Estimated by a model fitted to DFT

## bixbyite Y2O3, N on interstitial sites, q = +3
estimated r2SCAN results
kinetic barrier to long-range diffusion: 0.93 eV

## YF3 [Pnma], S migration by the vacancy mechanism, orthorhombic, on F's site, paired with a vacancy of F, charge -2
estimated r2SCAN results
migration barrier: 2.11 eV

## HfSiO4, interstitial Fe atoms carrying total charge +4, zircon-type
ML-predicted r2SCAN results
activation energy for migration: 0.83 eV

## Al2O3 [R-3c], S interstitial in charge state 0, corundum
ML-r2SCAN results
migration barrier: 1.5 eV

## ZnS [F-43m], interstitially diffusing Sb with charge +1, zinc-blende
estimated HSE06 results
diffusion barrier: 0.77 eV

## SiO2 [P3221], vacancy-assisted F on O sites (with V_O) in the +3 charge state, α-quartz
surrogate r2SCAN results
migration barrier: 3.33 eV

## Ge, Co interstitial carrying total charge 0, diamond-cubic
ML-HSE06 results
migration barrier: 0.12 eV

## anatase TiO2, mobile interstitial Co in the +1 charge state
surrogate HSE06 results
migration barrier: 0.77 eV

## Si [Fd-3m], In_Si–V_Si pair in charge state -2, diamond-cubic
ML-r2SCAN results
migration barrier: 2.08 eV

## Rh [Fm-3m], N_Rh-V_Rh pair, fcc
surrogate r2SCAN results
migration barrier: 1.21 eV

## ZnSe [F-43m], +2 state of the S_Se–V_Se complex, zinc-blende
estimated r2SCAN results
migration energy: 1.43 eV

## NiSi [Pnma], La migration by the vacancy mechanism, orthorhombic, on Ni's site, paired with a vacancy of Ni
surrogate r2SCAN results
migration enthalpy: 2.67 eV

## bixbyite Sc2O3, Mn_Sc with a neighbouring V_Sc carrying total charge -3
ML-predicted r2SCAN results
migration energy: 2.29 eV

## wurtzite ZnO, Ni interstitial with charge +3
surrogate r2SCAN results
migration barrier: 0.96 eV

## LaAlO3, S_i, q = 0, rhombohedral
estimated r2SCAN results
migration barrier: 1.14 eV

## fcc silver, vacancy-mediated vanadium diffusion on the silver sublattice
ML-r²SCAN results
migration barrier: 0.6 eV

## rutile GeO2, vanadium diffusing interstitially, q = +5
surrogate HSE06 results
migration barrier: 0.93 eV

## BeO [P63mc], diffusing Cr interstitials in the 0 charge state, wurtzite
ML-HSE06 results
diffusion barrier: 1.22 eV

## bulk 2H-WSe2, interstitial Ga atom in the +1 charge state
ML-r2SCAN results
migration barrier: 1.32 eV

## AlN [P63mc], +1 state of interstitially diffusing Ta, wurtzite
surrogate r2SCAN results
migration enthalpy: 1.86 eV

## rock-salt TiN, H(N) diffusing via V(N)
estimated r2SCAN results
hopping barrier for long-range diffusion: 2.48 eV

## HfO2, Au interstitial in charge state +2, monoclinic
ML-estimated r2SCAN results
migration energy: 3.27 eV

## fcc Ir, Cd_Ir with a neighbouring V_Ir
ML-estimated r2SCAN results
energy barrier for diffusion (excluding formation): 2.51 eV

## SiC, Ti_Si–V_Si pair in charge state +4, 3C
ML-r2SCAN results
migration barrier: 5.02 eV